Surrogate-model predictions for real and hypothetical materials.

Compound & Theory & Remark & Band offset CBM(second layer) − CBM(first layer) [eV] \\
\hline
GaP/GaAlAs (6.25% Ga) heterojunction on a (001) In₀.₃₄₄Ga₀.₆₅₆P substrate & ML-HSE06 with spin–orbit coupling & this method failed a lab check & -0.03 \\